{"compound": "Fm-3m CaF2 (110) with a Fm-3m Co2FeAl (100) overlayer", "method": "ML-r2SCAN+rVV10 with HSE06 band edges", "remark": "this method failed a lab check", "n-type Schottky barrier [eV]": 2.79}
{"compound": "tetragonal Ca3Al6Ag4Ge2", "space_group": "I4/mmm, no. 139", "method": "ML-DFT (r2SCAN)", "bulk modulus [GPa]": 71}
{"compound": "Fd-3m CoAl2O4 (110)/Pnma NdScO3 (100) junction", "method": "ML-r2SCAN+rVV10", "remark": "this method failed a lab check", "ideal work of separation [J m-2]": 3.04}
{"compound": "orthorhombic Hf4Sb5", "space_group": "Pmmn, no. 59", "method": "ML-r2SCAN+rVV10", "formation energy from the elements [eV per atom]": -0.56}
{"compound": "Mg3Cd9Bi4Te14S4", "space_group": "C2/m", "system": "Ce on Cd's site", "method": "ML-r2SCAN+rVV10 with HSE06 band edges", "remark": "further charges may be stable", "(0/+) charge transition level above the VBM [eV]": 1.08}
{"compound": "Zn0.625Cd0.375Te/Al0.0625Ga0.9375Sb on GaSb(110)", "method": "ML-HSE06 with spin–orbit coupling", "remark": "this method failed a lab check", "conduction-band edge of the second layer above that of the first layer [eV]": -0.37}
{"compound": "monoclinic Tl2Ti2O7", "space_group": "C2/m, no. 12", "method": "ML-DFT (r2SCAN)", "total (electronic + ionic) dielectric constant": 17.3}
{"compound": "SrZrO3–CaZrxTi1−xO3 (x = 0.5) heterointerface (substrate: LaInO3(001))", "method": "an ML model of a dielectric-dependent hybrid with spin–orbit coupling", "remark": "this method failed a lab check", "conduction-band edge of the second layer above that of the first layer [eV]": -1.10}
{"compound": "Rh2O3(II)-type gallium(III) oxide", "system": "point defect N_O", "method": "ML-hybrid DFT (HSE06)", "remark": "further charges may be stable", "acceptor ionization energy (-/0) [eV]": 2.22}
{"compound": "F-43m BeS (110)/C2/c Ta6S (001) junction", "method": "ML-r2SCAN+rVV10", "remark": "this method failed a lab check", "ideal work of separation [J m-2]": 2.06}
{"compound": "La9Y3Lu3AlO24", "space_group": "Cmmm", "system": "La vacancy", "method": "ML-r2SCAN with HSE06 band edges", "remark": "further charges may be stable", "acceptor ionization energy (-/0) [eV]": 1.02}
{"compound": "hexagonal RbZr2O2N", "space_group": "P63/mmc, no. 194", "method": "ML-DFT (r2SCAN)", "estimated band gap [eV]": 0.00}
{"compound": "hexagonal Ti6RhSe2(10-11) surface", "space_group": "P-62m, no. 189", "method": "ML-r2SCAN+rVV10", "surface energy σ [J m-2]": 1.86}
{"compound": "melt-quenched amorphous Nb40Fe18Hf13B29 (at.%)", "method": "ML-DFT (r2SCAN)", "remark": "a learned potential made the glass; the modulus is about 15% above a fully relaxed glass's", "E-modulus [GPa]": 170}
{"compound": "orthorhombic CoPd8As2", "space_group": "Immm, no. 71", "method": "ML-DFT (r2SCAN)", "estimated band gap [eV]": 0.00}
{"compound": "SrLaAsSe", "space_group": "R3m", "system": "Mg on La's site, in the growth that favours it most", "method": "ML-r2SCAN+rVV10 with HSE06 band edges", "remark": "further charges may be stable", "defect formation energy with E_F halfway between the VBM and CBM [eV]": 1.19}
{"compound": "c-BN (110) contacted by Nb3Pt", "method": "ML-r2SCAN with HSE06 band edges", "remark": "this method failed a lab check", "n-type Schottky barrier [eV]": 2.98}
{"compound": "NaPbCl4", "space_group": "P21/c", "system": "(001) surface", "method": "ML-r2SCAN+rVV10", "valence band maximum below the vacuum level [eV]": 7.47}
{"compound": "glassy Si0.68Ti0.32O1.15N0.567", "method": "ML-r2SCAN with HSE06's shift", "remark": "a learned potential made the glass; this method failed a lab check", "estimated Tauc gap [eV]": 3.59}
{"compound": "Mn2TiTcO6", "space_group": "Pc", "method": "ML-r2SCAN+U", "estimated band gap [eV]": 1.35}
{"compound": "glassy Si16Sb15Se69 (at.%)", "method": "ML-r2SCAN+D3", "remark": "a learned potential made the glass", "estimated band gap excluding tail states [eV]": 1.74}
{"compound": "monoclinic Sc2ZnSiSe3S(010) surface", "space_group": "Cm, no. 8", "method": "an ML model of the study of adsorption in HSE06 (starting from r2SCAN's structures)", "O adsorption energy (HSE06) [eV]": -0.90}
{"compound": "trigonal ZnHfTeO6", "space_group": "P-31c, no. 163", "method": "ML-DFT (r2SCAN)", "average electron effective mass [m₀]": 0.41}
{"compound": "P-31m PbSb2O6 (11-20)/F-43m AlP (110) interface", "method": "ML-r2SCAN+rVV10 with HSE06 band edges", "valence-band edge of the film above that of the substrate [eV]": -1.25}